Calculated results with some random noise added

Crystal  Symmetry  Case  Functional  Remark  Result
β-Ga2O3  -  S substituting for O and the C_O substitutional defect side by side  approximate HSE06  -  equilibrium binding energy at mid-gap 0.56 eV
rutile TiO2  P42/mnm  Al_Ti substitution next to Ga on the Ti site  approximate HSE06  sensitive to the host's soft mode; the host may rearrange around Al_Ti–Ga_Ti(+1)  pair binding energy (Al_Ti(+1) + Ga_Ti(0) → Al_Ti–Ga_Ti(+1)) 0.31 eV
monoclinic HfO2  P21/c  fluorine atom occupying an oxygen site beside barium replacing a hafnium atom  approximate HSE06  the host may rearrange around Ba_Hf–F_O(+2); a lower state of Ba_Hf–F_O(+2) may be missing; the host may rearrange around Ba_Hf–F_O(+1)  ε(+2/+1) above the valence band maximum 0.39 eV
Si2N2O  Cmc21  oxygen atom occupying a nitrogen site next to oxygen replacing a nitrogen atom  approximate HSE06  the host may rearrange around O_N–O_N(0)  binding energy of the 0 complex 1.8 eV